Learned estimates of DFT results for possibly hypothetical materials:

| formula | symmetry | case | theory | remark | result |
|---|---|---|---|---|---|
| Ni2Pt3O8 | C2/m | for T = 300 K | ML-r2SCAN+U | - | kL (no isotope scattering) 29.0 W m-1 K-1 |
| Cu2WS4 | I-42m | aluminum-on-copper substitution | ML-HSE06 hybrid DFT | further charges may be stable | ε(0/-) − Ev 2.38 eV |